Surrogate-model predictions

{"compound": "cubic YIr2(100) with a bcc molybdenum(111) overlayer", "method": "ML-r2SCAN+rVV10", "work of separation [J/m²]": 4.4}